Approximate values from a learned model for known or invented materials (not simulated directly):

When triclinic Be4SnGe3P8 (space group P1, #1) is calculated with ML-r2SCAN, the hole mass is 0.4 m_e. We ran ML-r2SCAN on rhombohedral Pa2O4Se (space group R-3m, #166) and found that its hole mass is 0.9 m_e. When triclinic C8H7F2N3O (space group P-1, #2) is calculated with ML-r²SCAN+rVV10, the hole mass is 8 m_e. When KGe (space group I41/acd) is calculated with ML-r2SCAN, the hole mass is 1.1 m_e. When trigonal Sr3ZnTa2O9 (space group P-3m1, #164) is calculated with ML-r2SCAN, the hole mass is 1.5 m_e. When Ba2PdZrO6 (space group Fm-3m) is calculated with ML-r2SCAN, the hole mass is 3.1 m_e. We ran ML-r2SCAN on orthorhombic ScCsSnS3 (space group Pnma, #62) and found that its hole mass is 1.1 m_e. We ran ML-r²SCAN+rVV10 on C16H22O14P4Pr2 (space group P-1) and found that its hole mass is 5 m_e. We ran ML-r2SCAN on CuCd2InSe4 (space group I-42m) and found that its hole mass is 0.9 m_e. We ran ML-r2SCAN on hexagonal KHg4PSe7 (space group P63mc, #186) and found that its hole mass is 1.4 m_e. When monoclinic LiMg15Sn4Sb4As (space group P21/c, #14) is calculated with ML-r2SCAN, the hole mass is 0.4 m_e. We ran ML-r2SCAN on monoclinic Ca2MoRe2O12 (space group Cm, #8) and found that its hole mass is 13 m_e. We ran ML-r²SCAN+rVV10 on K2SnBr4 (space group P21212) and found that its hole mass is 1.3 m_e. When monoclinic Li10H6CuS4O4 (space group P21/c, #14) is calculated with ML-r²SCAN+rVV10, the hole mass is 6 m_e. When monoclinic Fe2Sn3SI4Br4 (space group P21, #4) is calculated with ML-r2SCAN, the hole mass is 6 m_e. We ran ML-r²SCAN+U on Na2AlCoO4 (space group P2/m) and found that its hole mass is 3 m_e. We ran ML-r2SCAN on tetragonal HgCd(SCN)4 (space group I-4, #82) and found that its hole mass is 7 m_e. We ran ML-r²SCAN+rVV10 on K2Ta2SnMo2Se8S2 (space group P-1) and found that its hole mass is 1.5 m_e. When orthorhombic Ba2BiAlTe5 (space group Cmc21, #36) is calculated with ML-r²SCAN+rVV10, the hole mass is 0.7 m_e. We ran ML-r2SCAN on Cs3Al3Si20 (space group Pm-3n) and found that its hole mass is 0.5 m_e. When monoclinic RbAcCoO4 (space group P21/m, #11) is calculated with ML-r²SCAN+U, the hole mass is 21 m_e. We ran ML-r2SCAN on orthorhombic Ba3Cu3Fe3InO12 (space group I222, #23) and found that its hole mass is 3.0 m_e. When trigonal BaSr3Ca4Mn2Mo6O20 (space group P3, #143) is calculated with ML-r²SCAN+U+rVV10, the hole mass is 4 m_e. When monoclinic Ho(SeO3)F (space group P21/c, #14) is calculated with ML-r2SCAN, the hole mass is 3.2 m_e.